Surrogate-model predictions

| formula | method | remark | work of separation W$_{sep}$ [J/m2] |
|---|---|---|---|
| P6/mmm NbB$_{2}$ (0001) on top of I$\bar{4}$2d ZnGeAs$_{2}$ (101) | ML-predicted r2SCAN+rVV10 | this method failed a lab check: work of separation | 2.76 |
| P6/mmm ScB$_{2}$ (11$\bar{2}$0) on top of Cmcm TaB (111) | ML-predicted r2SCAN+rVV10 | - | 4.14 |
| Cmcm La$_{3}$TaO$_{7}$ (110) on top of Pmn2$_{1}$ Ag$_{3}$AsS$_{4}$ (010) | ML-predicted r2SCAN+rVV10 | - | 0.76 |
| Cmcm ScGe2(001) on Im-3m Fe(110) | ML-predicted r2SCAN+rVV10 | - | 3.18 |
| Pm-3m ScAl3(100) on P6/mmm LaCu2(10-11) | ML-predicted r2SCAN+rVV10 | - | 2.55 |
| Pm$\bar{3}$m Cu$_{3}$Au (100) on top of R$\bar{3}$m B$_{6}$As (10$\bar{1}$1) | ML-predicted r2SCAN+rVV10 | this method failed a lab check: work of separation | 3.24 |
| P2$_{1}$/m TaS$_{3}$ (10$\bar{1}$) on top of Pm$\bar{3}$n Mo$_{3}$Ga (100) | ML-predicted r2SCAN+rVV10 | - | 2.03 |
| R$\bar{3}$m KLaO$_{2}$ (0001) on top of Pnma SrIn$_{2}$O$_{4}$ (100) | ML-predicted r2SCAN+rVV10 | - | 1.16 |
| P42/mnm CrO2(110) on P63/mmc Sr(10-11) | ML-predicted r2SCAN+rVV10 | - | 3.36 |
| Pm$\bar{3}$m BaSnO$_{3}$ (100) on top of P2$_{1}$2$_{1}$2$_{1}$ GeF$_{2}$ (011) | ML-predicted r2SCAN+rVV10 | - | 1.15 |
| P213 RhSi(100) on I4/mcm Nb5Si3(110) | ML-predicted r2SCAN+rVV10 | - | 3.68 |
| P63/mcm Zr5Al3C(10-10) on P42/mnm MnF2(100) | ML-predicted r2SCAN+rVV10 | this method failed a lab check: work of separation | 2.15 |
| Ir (001) in contact with Ca-terminated CaSnO$_{3}$ (010) | ML-predicted r2SCAN+rVV10 | this method failed a lab check: a work of adhesion's change between two substrates | 1.37 |
| TiAl(101) on TaC(001) (rock salt structure) | ML-predicted r2SCAN+rVV10 | this method has passed no lab check, and failed one on pairs that react | 2.73 |
| P6$_{3}$mc GaN (0001)B on top of R$\bar{3}$ ScCl$_{3}$ (0001) | ML-predicted r2SCAN+rVV10 | - | 0.33 |
| Fm$\bar{3}$m LaMg$_{3}$ (111) on top of Fm$\bar{3}$m Ir (100) | ML-predicted r2SCAN+rVV10 | - | 4.4 |
| P6/mmm ThNi$_{2}$ (0001) on top of P6$_{3}$/mmc Nb$_{2}$GaC (0001) | ML-predicted r2SCAN+rVV10 | - | 4.98 |
| Fm$\bar{3}$m Co (100) on top of R$\bar{3}$ YI$_{3}$ (0001) | ML-predicted r2SCAN+rVV10 | this method failed a lab check: work of separation | 0.43 |
| Pm$\bar{3}$m ScPd$_{3}$ (100) on top of Fm$\bar{3}$m LiI (100) | ML-predicted r2SCAN+rVV10 | this method failed a lab check: work of separation | 0.85 |
| Pnma Ru$_{4}$Si$_{3}$ (001) on top of I4/mcm CoSn$_{2}$ (101) | ML-predicted r2SCAN+rVV10 | - | 2.48 |
| Fm$\bar{3}$m HgPo (110) on top of C2/m CuAl (11$\bar{2}$) | ML-predicted r2SCAN+rVV10 | - | 1.79 |
| CuPd (110) in contact with Ta$_{2}$O$_{5}$ (111) | ML-predicted r2SCAN+rVV10 | this method failed a lab check: a work of adhesion's change between two substrates | 1.09 |
| CuZn (110) in contact with ZrN (110) | ML-predicted r2SCAN+rVV10 | this method has passed no lab check, and failed one on pairs that react | 2.59 |
| P6$_{3}$/mmc MnBi (10$\bar{1}$0) on top of Pnma LaYO$_{3}$ (001) | ML-predicted r2SCAN+rVV10 | this method failed a lab check: work of separation | 1.3 |
| Pm-3m MgAg(100) on P42/mnm ZnSb2O6(100) | ML-predicted r2SCAN+rVV10 | this method failed a lab check: work of separation | 3.14 |
| Fm-3m ZrB12(100) on Pnma BaI2(100) | ML-predicted r2SCAN+rVV10 | this method failed a lab check: work of separation | 0.53 |
| Ir (111) in contact with TiC (110) | ML-predicted r2SCAN+rVV10 | this method has passed no lab check, and failed one on pairs that react | 5.09 |
| Ag (001) in contact with CoSi (001) | ML-predicted r2SCAN+rVV10 | this method has passed no lab check, and failed one on pairs that react | 2.21 |
| Cmc2$_{1}$ Rb$_{2}$S$_{3}$ (010) on top of Fm$\bar{3}$m MgO (100) | ML-predicted r2SCAN+rVV10 | - | 0.4 |
| I4$_{1}$md NbP (101) on top of Pnma Pt$_{2}$Ge$_{3}$ (100) | ML-predicted r2SCAN+rVV10 | - | 3.34 |
| Pm$\bar{3}$m TmIn$_{3}$ (110) on top of Fm$\bar{3}$m NbC (100) | ML-predicted r2SCAN+rVV10 | - | 1.71 |
| R-3m Bi(0001) on Cmcm Pd3Te2(021) | ML-predicted r2SCAN+rVV10 | - | 1.05 |